ML estimates for real and hypothetical materials (not first-principles results)

When melt-quenched amorphous HfO2–TiO2 (97 mol% HfO2, 3 mol% TiO2) is calculated with ML-r2SCAN+rVV10 (remark: a learned potential made the glass), the formation energy per atom (E_form) is -3.73 eV/atom.
We ran ML-DFT (r2SCAN) on a-Al52Ni40Nb8 (at.%) (remark: a learned potential made the glass) and found that its formation energy per atom (E_form) is -0.39 eV/atom.
When melt-quenched amorphous (ZrO2)0.779(HfO2)0.168(La2O3)0.053 is calculated with ML-r2SCAN+rVV10 (remark: a learned potential made the glass), the formation energy per atom (E_form) is -3.70 eV/atom.
We ran ML-r2SCAN+rVV10 on amorphous Hf60Sn24Bi16 oxide (remark: a learned potential made the glass) and found that its formation energy per atom (E_form) is -2.94 eV/atom.
When amorphous In69Hf25Zr6 oxide is calculated with ML-r2SCAN+rVV10 (remark: a learned potential made the glass), the formation energy per atom (E_form) is -2.44 eV/atom.
When melt-quenched amorphous (B2O3)0.504(SrO)0.496 is calculated with ML-r2SCAN+rVV10 (remark: a learned potential made the glass), the formation energy per atom (E_form) is -2.85 eV/atom.
When melt-quenched amorphous (SiO2)0.756(B2O3)0.087(Al2O3)0.076(ZrO2)0.081 is calculated with ML-r2SCAN+rVV10 (remark: a learned potential made the glass), the formation energy per atom (E_form) is -2.96 eV/atom.
When melt-quenched amorphous Ge7Sb4Te75S14 (at.%) is calculated with ML-r2SCAN+rVV10 (remark: a learned potential made the glass), the formation energy per atom (E_form) is 0.06 eV/atom.
We ran ML-r2SCAN+rVV10 on amorphous Si57Y30Hf13 oxide (remark: a learned potential made the glass) and found that its formation energy per atom (E_form) is -3.33 eV/atom.
When melt-quenched amorphous Si40N33H27 (density 2.210 g/cm³) is calculated with ML-r2SCAN+rVV10 (remark: a learned potential made the glass), the formation energy per atom (E_form) is -0.57 eV/atom.
We ran ML-r2SCAN+rVV10 on melt-quenched amorphous (TiO2)0.513(TeO2)0.44(Ta2O5)0.047 (remark: a learned potential made the glass) and found that its formation energy per atom (E_form) is -2.35 eV/atom.
When amorphous Ta58Al21P21 is calculated with ML-DFT (r2SCAN) (remark: a learned potential made the glass), the formation energy per atom (E_form) is -0.35 eV/atom.
When melt-quenched amorphous Ge0.67Si0.33O1.85N0.1 is calculated with ML-r2SCAN+rVV10 (remark: a learned potential made the glass), the formation energy per atom (E_form) is -2.04 eV/atom.
We ran ML-r2SCAN+rVV10 on melt-quenched amorphous (In2O3)0.449(SiO2)0.406(ZnO)0.145 (remark: a learned potential made the glass) and found that its formation energy per atom (E_form) is -2.14 eV/atom.
When amorphous Hf67Si33 oxynitride with 21% N is calculated with ML-r2SCAN+rVV10 (remark: a learned potential made the glass), the formation energy per atom (E_form) is -3.00 eV/atom.
We ran ML-r2SCAN+rVV10 on melt-quenched amorphous Si0.5Hf0.38Ca0.12O1.37N0.34 (remark: a learned potential made the glass) and found that its formation energy per atom (E_form) is -2.88 eV/atom.
We ran ML-r2SCAN+rVV10 on melt-quenched amorphous (In2O3)0.25(HfO2)0.437(ZnO)0.312 (remark: a learned potential made the glass) and found that its formation energy per atom (E_form) is -2.50 eV/atom.
We ran ML-r2SCAN+rVV10 on melt-quenched amorphous Si43H26N21C10 (density 2.741 g/cm³) (remark: a learned potential made the glass) and found that its formation energy per atom (E_form) is -0.25 eV/atom.
When melt-quenched amorphous Al0.76Zr0.24O1.39N0.15 is calculated with ML-r2SCAN+rVV10 (remark: a learned potential made the glass), the formation energy per atom (E_form) is -3.12 eV/atom.
We ran ML-r2SCAN+rVV10 on melt-quenched amorphous (Al2O3)0.465(MgO)0.425(Nb2O5)0.11 (remark: a learned potential made the glass) and found that its formation energy per atom (E_form) is -3.10 eV/atom.
When amorphous Si35In9Te29Se27 is calculated with ML-r2SCAN+rVV10 (remark: a learned potential made the glass), the formation energy per atom (E_form) is -0.18 eV/atom.
When amorphous Ta34Al33P33 oxide is calculated with ML-r2SCAN+rVV10 (remark: a learned potential made the glass), the formation energy per atom (E_form) is -2.89 eV/atom.
When melt-quenched amorphous W24Ni20B17P39 (at.%) is calculated with ML-DFT (r2SCAN) (remark: a learned potential made the glass), the formation energy per atom (E_form) is -0.09 eV/atom.
When amorphous Co79Ti21 oxide is calculated with ML-r2SCAN+rVV10 (remark: a learned potential made the glass), the formation energy per atom (E_form) is -2.06 eV/atom.